- VH2/ZnTe (001) metal-semiconductor junction: ML-r2SCAN interfacial energy 1.17 J/m2
- NbB2 on InAlP2(110): ML-r2SCAN interfacial energy 1.21 J/m2